These calculated values have been blurred a little, so none is exact

## monoclinic HfO2, Si on Hf's site next to Si on Hf's site
approximate HSE06 results
+1/0 level relative to the VBM: 0.94 eV

## Hf0.5Zr0.5O2 in hafnia's polar orthorhombic form, with Hf and Zr in alternate (001) planes, complex of Ta on the Hf site and the Hf vacancy
approximate HSE06 results
remark: Ta_Hf–v_Hf(-4) may not be converged; Ta_Hf–v_Hf(-5) may not be converged
position of the -4/-5 level above the VBM: 5.16 eV